Estimates, from a fitted model

Columns: ML-estimated electronic permittivity; ML-estimated atomic volume [Å³]; ML-estimated thermal conductivity [W/(m K)]; ML-estimated formation enthalpy [eV per atom]
NdSrAsO | 7.3 23.0 2.5 -2.44
Sr₁.₉₂Ca₀.₀₈Fe₀.₉₇Te₀.₈₇O₆ | 4.33 12.48 3.5 -2.38
TlCl₃ [No. 62] | 3.64 28.5 0.75 -0.81
CuP₁.₄As₀.₆ | 14.5 16.99 2.4 -0.14
Se₀.₈S₀.₂ | 7.7 26.7 1.3 0.00
Fe₀.₄Cu₀.₆Cr₂S₄ | 11.4 17.27 2.8 -0.82
YbBi₂F₉ | 2.79 13.79 1.1 -3.08
Cs4OsO4 | 3.91 24.7 0.9 -1.51